Approximate values from a learned model for materials that may not exist (not calculations):

BaGe3 in R-3m, rhombohedral / ML-r2SCAN / smallest intraband plasma frequency 2.23 eV
Mg2MoB6 in P6/mmm / ML-r2SCAN / 400–700 nm absorption cross section per volume of a sphere in water in the small-particle limit 13.7 μm²/μm³
BaNbWO6 in C2/m, monoclinic / ML-r2SCAN / bandgap calculated with spin–orbit coupling (SOC) 0.81 eV
InPO3 in P21, monoclinic / ML-r2SCAN shifted to the HSE06 gap / long-wavelength refractive index 1.91